These calculated values have been blurred a little, so none is exact

We ran approximate HSE06 on Sc substituting for Hf paired with Cu at an interstitial site at nearest-neighbour distance in monoclinic HfO2 (remark: the host may rearrange around Sc_Hf(+1)) and found that its binding energy with the Fermi level at the host's own trapped hole's level is 0.75 eV.